palladium platinum arsenide Pd$_{3}$PtAs$_{2}$ (Cmc2$_{1}$, No. 36) / ML-r²SCAN / interband ε2 (1.5 eV): 29
intermetallic Sr$_{2}$MgRh (R3m, No. 160) / ML-r²SCAN+rVV10 / interband ε2 (1.5 eV): 12
lanthanum lutetium sulfide LaLu$_{4}$S$_{6}$ (Cmcm, No. 63) / ML-r²SCAN / interband ε2 (1.5 eV): 6.0
Nb4Cr3Ni (Cmce) / ML-r²SCAN / interband ε2 (1.5 eV): 38